Estimates for ideal, clean interfaces

formula & functional & remark & work of separation [J m⁻²] \\
\hline
aluminum diboride (0001) (P6/mmm)/titanium nitride (100) (Fm-3m) stack & estimated r²SCAN+rVV10 & - & 1.88 \\
sodium(110)/rock salt-type zirconium carbide (001) interface & estimated r²SCAN+rVV10 & this method has passed no lab check, and failed one on pairs that react & 0.9 \\